# Machine-learning estimates for possibly hypothetical materials (not calculations)

a cubic C(111)/AlSb(100) junction was studied in ML-r2SCAN+rVV10 with HSE06 band edges, where its valence offset (film less substrate) equals -0.65 eV.
a ZnGeN2(010)/GaAs(110) junction was studied in ML-r2SCAN+rVV10 with HSE06 band edges, where its valence offset (film less substrate) equals -1.61 eV.